{"compound": "BiTaO4", "space_group": "P-1", "system": "interstitial Co", "method": "ML-r2SCAN, against HSE06's band edges", "ionisation energy of the defect's deepest level with respect to the closer band edge [eV]": 1.88}
{"compound": "AlS", "space_group": "R3m", "system": "interstitial Mn", "method": "ML-r2SCAN+rVV10, against HSE06's band edges", "ionisation energy of the defect's deepest level with respect to the closer band edge [eV]": 0.76}
{"compound": "TiGeO4", "space_group": "Cmmm", "system": "Y on Ti's site", "method": "ML-r2SCAN, against HSE06's band edges", "ionisation energy of the defect's deepest level with respect to the closer band edge [eV]": 0.52}
{"compound": "MgCdTe2", "space_group": "#115", "system": "Hf on the Te site (HfTe)", "method": "ML-r2SCAN+rVV10, against HSE06's band edges", "ionisation energy of the defect's deepest level with respect to the closer band edge [eV]": 1.00}
{"compound": "chalcopyrite-type LiPN2", "system": "La on the P site (LaP)", "method": "ML-r2SCAN+rVV10, against HSE06's band edges", "ionisation energy of the defect's deepest level with respect to the closer band edge [eV]": 2.44}
{"compound": "Ga2O3", "space_group": "#12", "system": "Os on the Ga site (OsGa)", "method": "ML-r2SCAN, against HSE06's band edges", "ionisation energy of the defect's deepest level with respect to the closer band edge [eV]": 1.67}
{"compound": "Be3CdPo4", "space_group": "#121", "system": "H interstitial defect (H(i))", "method": "ML-r2SCAN, against HSE06's band edges", "ionisation energy of the defect's deepest level with respect to the closer band edge [eV]": 0.414}
{"compound": "ZnIn2SiP4", "space_group": "#121", "system": "Ca on the In site (CaIn)", "method": "ML-r2SCAN+rVV10, against HSE06's band edges", "ionisation energy of the defect's deepest level with respect to the closer band edge [eV]": 0.308}